Surrogate-model predictions

Compound, Symmetry, Case, Theory, Remark, Result
α-Al2O3, R-3c, complex of the Hf_Al substitutional defect and a single Y atom replacing Al at nearest-neighbour separation, ML-predicted HSE06, shallow levels aren't counted, ε(-1/-2) referenced to the valence band edge 7.95 eV
4H-SiC, -, single Mn atom replacing Si paired with a single Si vacancy at nearest-neighbour distance, ML-estimated HSE06, shallow levels aren't counted, -3/-4 level relative to the VBM 3.12 eV
HfZrO4, Pc, "C on the Hf sublattice immediately neighbouring W occupying one Hf site, an ordered alloy", ML-estimated HSE06, shallow levels aren't counted, ε(+5/+4) − E_V 0.2 eV
monoclinic ZrO2, -, Li on Zr's site next to Ni on Zr's site, ML-estimated HSE06, shallow levels aren't counted, thermodynamic -1/-2 level above the valence band 1.71 eV
α-quartz SiO2, -, Cd on Si's site next to Zn on Si's site, ML-HSE06, shallow levels aren't counted, transition level for 0/-1 relative to the VBM 2.06 eV
wurtzite GaN, P63mc, Mn on the Ga site paired with Zr replacing a Ga atom, estimated HSE06, shallow levels aren't counted, transition level above valence band (+1/0) 1.2 eV
polar orthorhombic HfO2, -, complex of tellurium on the oxygen site and a potassium atom at an interstitial site, ML-HSE06, shallow levels aren't counted, E(+3/+1) − E_VBM 1.81 eV
InGaZnO4, P2/m, "complex of one Mg atom in place of a host In atom and a single N atom replacing O at nearest-neighbour separation, an ordered alloy", surrogate HSE06, shallow levels aren't counted, (-1/-2) level measured from the valence band maximum 2.75 eV
CaF2, Fm-3m, Si_F substitutional defect paired with a single Na interstitial at nearest-neighbour distance, ML-HSE06, shallow levels aren't counted, transition level above valence band (0/-1) 6.1 eV
diamond cubic Si, -, one Cu atom in an interstitial position next to the Te_Si substitutional defect, ML-estimated HSE06, shallow levels aren't counted, transition level above valence band (+3/+2) 0.15 eV
rutile SnO2, -, nearest-neighbour configuration of Re substituting for Sn and one N atom in place of a host O atom, estimated HSE06, shallow levels aren't counted, "+3/+2 level, VBM-referenced 0.52 eV"
wurtzite BeO, P63mc, single Cu interstitial paired with an empty O lattice site at nearest-neighbour distance, surrogate HSE06, shallow levels aren't counted, ε(+4/+3) referenced to the valence band edge 1.54 eV